Read every value below as a machine-learned estimate of what the stated method would give, not as a calculation or measurement. Some random noise has been added.

The relaxed interfacial work of separation for Pd(001) in contact with BaO-ended BaTiO3(001) (cubic perovskite structure) across an interface containing a sheet density of 6.3e14 hydrogen atoms per cm² (remark: not checked against measurements), according to ML-estimated r2SCAN, is about 0.7 J m⁻².
ML-estimated r2SCAN relaxed work of separation for the Mo(110)/Na2O(111) (antifluorite structure) stack with nitrogen impurities at 3.8e14 cm⁻² between the layers (remark: not checked against measurements): about 0.50 J m⁻².
If ML-estimated r2SCAN is used for Au(001) in contact with Y2SiO5(-111) (X2 oxyorthosilicate structure) across an interface containing 0.45 ML of boron (remark: not checked against measurements), the resulting work of separation after relaxation is about 0.76 J m⁻².
Note that the ML-estimated r2SCAN+rVV10 relaxed adhesion energy (work per area to split the interface, minimized over which surface keeps the impurity) for a film of Ru(0001) on Zr-ended CaZrO3(010) (orthorhombic perovskite structure) with carbon at a coverage of 0.80 ML at the interface (remark: this method failed a lab check: a work of adhesion's change between two substrates) is about 2.0 J m⁻².
For reference, the ML-estimated r2SCAN+rVV10 work of separation (relaxed, with the impurity staying on whichever surface gives the lower energy) for Ag(001)/W2C(111) (ζ-Fe2N structure) with chlorine at 1/2 monolayer coverage between film and substrate (remark: this method has passed no lab check, and failed one on pairs that react) is 0.8 J m⁻².
Checked the ML-estimated r2SCAN work of adhesion (energy per area to part the interface into relaxed surfaces, leaving the impurity where the energy is lower) for Sc(0001) bonded to Si2N2O(110) (sinoite structure) with 1/3 ML of oxygen in between (remark: not checked against measurements) and got 2.3 J m⁻².
Result for In(101) on N-ended TaN(0001) (tungsten carbide structure) with sulfur at an areal density of 6.0 nm^-2 where the two meet (remark: this method has passed no lab check, and failed one on pairs that react), ML-estimated r2SCAN+rVV10 level, relaxed work of separation: about 1.1 J m⁻².
